# Machine-learning estimates for real and hypothetical materials (not first-principles results)

ML-HSE06+SOC run on Cd0.75Zn0.25Se/Al0.9375In0.0625As interface, (001) orientation, at the in-plane lattice constant of InP (remark: this method failed a lab check) finished: valence band discontinuity ΔEv (positive if higher in Zn0.25Cd0.75Se) = -0.50 eV
ML-HSE06+SOC run on Al0.375Ga0.625P/In0.5Ga0.5As on GaP(110) (remark: this method failed a lab check) finished: valence band discontinuity ΔEv (positive if higher in Al0.375Ga0.625P) = -1.17 eV
ML-HSE06+SOC run on Ga0.375Al0.625Sb/InSb interface, (001) orientation, at the in-plane lattice constant of In0.125Al0.875Sb (remark: this method failed a lab check) finished: valence band discontinuity ΔEv (positive if higher in Al0.625Ga0.375Sb) = -0.48 eV
ML-HSE06+SOC run on Al0.625Ga0.375As0.875Sb0.125/Ga0.75Al0.25P interface, (110) orientation, at the in-plane lattice constant of GaAs (remark: this method failed a lab check) finished: valence band discontinuity ΔEv (positive if higher in Al0.625Ga0.375As0.875Sb0.125) = 0.41 eV
ML-HSE06+SOC run on In0.1875Al0.0625Ga0.75As/Al0.6875Ga0.3125As0.5Sb0.5 interface, (001) orientation, at the in-plane lattice constant of GaAs (remark: this method failed a lab check) finished: valence band discontinuity ΔEv (positive if higher in In0.1875Al0.0625Ga0.75As) = -0.32 eV
ML-HSE06+SOC run on GaSb0.0625As0.9375/MgSe0.6875S0.3125 interface, (001) orientation, at the in-plane lattice constant of InP (remark: this method failed a lab check) finished: valence band discontinuity ΔEv (positive if higher in GaAs0.9375Sb0.0625) = 2.12 eV
ML-HSE06+SOC run on Ga0.75Al0.25Sb/AlSb0.8125P0.1875 interface, (001) orientation, at the in-plane lattice constant of In0.9375Ga0.0625As (remark: this method failed a lab check) finished: valence band discontinuity ΔEv (positive if higher in Al0.25Ga0.75Sb) = 0.48 eV
ML-HSE06+SOC run on Hg0.1875Mg0.8125S0.4375Se0.1875Te0.375/InP interface, (110) orientation, at the in-plane lattice constant of MgS0.5Se0.5 (remark: this method failed a lab check) finished: valence band discontinuity ΔEv (positive if higher in Hg0.1875Mg0.8125S0.4375Se0.1875Te0.375) = -0.32 eV